Estimates from a network trained on simulations for known or invented materials (not first-principles results):

[ML-r²SCAN] Y7VCoCu19Te4O32 [No. 15]: atomization energy per atom = 4.98 eV/atom
[ML-r²SCAN] Y8Ge2Si [C2/m]: atomization energy per atom = 4.67 eV/atom
[ML-r²SCAN] Ga7Al5 [No. 12]: atomization energy per atom = 3.03 eV/atom
[ML-r²SCAN] LaCrAg2O2Te2 [No. 99]: atomization energy per atom = 4.45 eV/atom
[ML-r²SCAN] Sr8FeAs8Ru7F8 [No. 123]: atomization energy per atom = 4.96 eV/atom
[ML-r²SCAN] ThCuAu8 [No. 63]: atomization energy per atom = 4.02 eV/atom
[ML-r²SCAN] Ca4RhSb [No. 15]: atomization energy per atom = 3.36 eV/atom
[ML-r²SCAN] HoFe6Ge6 [No. 63]: atomization energy per atom = 4.47 eV/atom
[ML-r²SCAN] La3Pd2Ag7 [No. 194]: atomization energy per atom = 3.73 eV/atom
[ML-r²SCAN] Sc3AsTe [No. 11]: atomization energy per atom = 4.61 eV/atom
[ML-r²SCAN] Ca3Y3Lu4Pu4Au2 [No. 156]: atomization energy per atom = 3.80 eV/atom
[ML-r²SCAN] Cs2TeF6 [No. 87]: atomization energy per atom = 3.58 eV/atom
[ML-r²SCAN] In10Ga3Sn4Rh [No. 160]: atomization energy per atom = 2.81 eV/atom
[ML-r²SCAN] Ba2In2Sn2As [No. 12]: atomization energy per atom = 3.24 eV/atom
[ML-r2SCAN+rVV10] NaLuTeS [No. 156]: atomization energy per atom = 4.55 eV/atom
[ML-r²SCAN] Mg2SnGeP4 [No. 82]: atomization energy per atom = 3.43 eV/atom